ML estimates for possibly hypothetical materials (not first-principles results):

Task: estimate the ML-r²SCAN result for TiAu4Zn (space group C2/m).
Answer: elastic constant (C12) 138 GPa

Task: estimate the ML-r²SCAN result for triclinic titanium gallium tin oxide (TiGa15Sn8O32) (space group P1).
Answer: net moment 0.01 μB per atom

Task: estimate the ML-r2SCAN, against HSE06's band edges result for a Rh-on-Si substitution in monoclinic CaSiAsP (space group Cc).
Answer: defect's deepest level, from the nearer band edge 0.7 eV

Q: What does ML-r²SCAN give for TaBeGa4O8 (space group P4mm)?
A: The wavelength (dip in reflectance) is 530 nm.

Q: What does ML-r²SCAN give for amorphous Co39B26C13Cr22 (remark: a learned potential made the glass)?
A: The mean bond length is 2.33 Å.

Task: estimate the ML-r²SCAN result for rhombohedral NaZr2(PSe4)3 (space group R-3c).
Answer: highest phonon frequency 467 cm-1

Q: What does ML-r²SCAN give for tetragonal titanium rhodium germanide (TiRh6Ge) (space group P4/mmm)?
A: The daylight through a 10 nm film is 9 %.

Task: estimate the ML-r²SCAN result for triclinic Sr3SnOF10 (space group P1).
Answer: vibrational free energy (600 K) -106 meV/atom